Approximate values from a learned model

MgAl2Se2S2 (C2)
functional: ML-r2SCAN+rVV10 shifted to the HSE06 gap
refractive index n (λ → ∞): 2.19

SbH4I (P4/nmm)
functional: ML-r2SCAN+rVV10 shifted to the HSE06 gap
refractive index n (λ → ∞): 2.14

ordered RbMg0.5Zn0.5As (Ibam)
functional: ML-r2SCAN+rVV10 shifted to the HSE06 gap
refractive index n (λ → ∞): 2.68

AuScAs2O7 (C2)
functional: ML-r2SCAN shifted to the HSE06 gap
refractive index n (λ → ∞): 1.90

ordered Ni2Sn0.5Ge0.5O4 (Immm)
functional: ML-r2SCAN+U shifted to the HSE06 gap
refractive index n (λ → ∞): 2.01

CsUV3O11 (P21/c)
functional: ML-r2SCAN+rVV10 shifted to the HSE06 gap
refractive index n (λ → ∞): 1.96

Ti6H13Cl2Fe2NO11 (Cc)
functional: ML-r2SCAN+U+rVV10 shifted to the HSE06 gap
refractive index n (λ → ∞): 2.07

Ra2AlAsO6 (I4/mmm)
functional: ML-r2SCAN+U shifted to the HSE06 gap
refractive index n (λ → ∞): 2.05

CaSm2Hf3O10 (Cmcm)
functional: ML-r2SCAN shifted to the HSE06 gap
refractive index n (λ → ∞): 1.95

C16H12Cu2CdCl4N2S (C2/c)
functional: ML-r2SCAN+rVV10 shifted to the HSE06 gap
refractive index n (λ → ∞): 1.92

C6H4F3Nb (P2_12_12_1)
functional: ML-r2SCAN+rVV10 shifted to the HSE06 gap
refractive index n (λ → ∞): 1.93

Fr6HBr2Cl3 (C2/m)
functional: ML-r2SCAN+rVV10 shifted to the HSE06 gap
refractive index n (λ → ∞): 1.66

InAlSeS2 (P61)
functional: ML-r2SCAN+rVV10 shifted to the HSE06 gap
refractive index n (λ → ∞): 2.35

CsIrPbH6 (P3m1)
functional: ML-r2SCAN shifted to the HSE06 gap
refractive index n (λ → ∞): 2.10

Sr3Fe2MoO9 (P-3m1)
functional: ML-r2SCAN+U shifted to the HSE06 gap
refractive index n (λ → ∞): 2.26

NdVO4 (P21/c)
functional: ML-r2SCAN shifted to the HSE06 gap
refractive index n (λ → ∞): 2.08

Fr2KScF6 (Fm-3m)
functional: ML-r2SCAN shifted to the HSE06 gap + spin-orbit coupling
refractive index n (λ → ∞): 1.537

Li2Te3V2O15 (I4_1/amd)
functional: ML-r2SCAN shifted to the HSE06 gap + spin-orbit coupling
refractive index n (λ → ∞): 2.01

TaRuP (F-43m)
functional: ML-r2SCAN shifted to the HSE06 gap
refractive index n (λ → ∞): 4.08

Al3O4At (P4/mmm)
functional: ML-r2SCAN shifted to the HSE06 gap
refractive index n (λ → ∞): 1.97

CaIn2Po4 (I422)
functional: ML-r2SCAN+rVV10 shifted to the HSE06 gap
refractive index n (λ → ∞): 3.50

HfSnSeS3 (Pmn21)
functional: ML-r2SCAN+rVV10 shifted to the HSE06 gap
refractive index n (λ → ∞): 2.88

Ni2MnAl2HSi4BO16 (P-1)
functional: ML-r2SCAN+U shifted to the HSE06 gap
refractive index n (λ → ∞): 1.69

SrCa2AsCl3 (P4/mmm)
functional: ML-r2SCAN+rVV10 shifted to the HSE06 gap
refractive index n (λ → ∞): 2.04